Estimates, from a fitted model

Columns: ML-estimated volume per atom [Å^3]; ML-estimated rigidity [GPa]; ML-estimated θ_D [kelvin]
SrBr₂O₆: 16.37, 16.2, 260
NdCrSiO₅: 11.44, 86, 570
Ti₂Te₃O₁₁: 13.95, 35.6, 340
K₂Bi₄O₇ (C2/c, #15): 18.95, 17.4, 200
RbLi₂AsSe₄: 26.8, 8.9, 180
SmFeB₅O₁₀: 9.38, 75, 660
Lu₃CaO: 22.8, 44.7, 250
Ba₃In₂N₄: 20.1, 34.8, 270
NbS4Tl3: 27.9, 8.0, 130
Si₂Ge₃P₆S₂₅: 25.4, 9.9, 230
Ca₃ZnCl₈: 26.1, 11.1, 240
NbWO: 13.22, 129, 390
SrMnCO₃F₂: 12.05, 34.8, 390
CoAsIr: 13.14, 69, 290
NdAsH5CO7: 10.88, 18.5, 340
K₂Fe₃H₈N₂F₁₂: 11.23, 16.2, 340
Zn₂GeAs₄: 22.1, 32.3, 290
HfCo₃Se₂: 15.13, 58, 300
ZrSi6Ag2O15: 13.76, 37.2, 460
Fe₃CoSb₈: 20.4, 68, 330
Ca₄Pb₂MnO₉: 13.33, 60, 390
HoSi₆Ni₁₂: 12.16, 79, 440
Ba₂GaN₂F: 18.97, 31.8, 270
CsV3O8: 15.13, 24.1, 320